Surrogate-model predictions

We ran ML-estimated r2SCAN on Si in interstitial configuration carrying total charge -2 in BAs (zinc-blende) and found that its migration barrier is 1.55 eV.

We ran ML-estimated HSE06 on the Fe_Si-C_i pair in alpha-quartz SiO2 (space group P3221) and found that its pair binding energy at total charge -1 is 0.79 eV.

We ran surrogate HSE06 on an interstitial Cu atom adjacent to one S atom in place of a host O atom in bixbyite Sc2O3 and found that its binding energy (positive if they attract) (S_O(+4) + Cu_i(+2) → S_O–Cu_i(+6)) is -1.62 eV.

When the 1NN complex of the C_Ga substitutional defect with a single Se atom replacing N in α-GaN is calculated with ML-HSE06 (remark: shallow levels aren't counted), the +2/+1 charge-state transition energy above the VBM is 2.59 eV.

We ran ML-HSE06 on a nearest-neighbor pair of a F_i interstitial and As substituting for C in C (space group Fd-3m) and found that its binding energy associated with As_C(+1) + F_i(-1) → As_C–F_i(0) is 0.89 eV.

When the Sb_Ga-Ti_Ga pair in beta-Ga2O3 (space group C2/m) is calculated with surrogate HSE06 (remark: shallow levels aren't counted), the +1/0 charge-state transition energy above the VBM is 3.66 eV.

When Sb(i) carrying total charge +1 in HfSiO4 (zircon-type) is calculated with ML-r2SCAN, the migration barrier is 0.69 eV.

We ran ML-estimated r2SCAN on copper migration by the vacancy mechanism in SiC (space group P63mc) (4H, on Si's site, paired with a vacancy of Si, charge -2) and found that its activation energy for migration is 3.11 eV.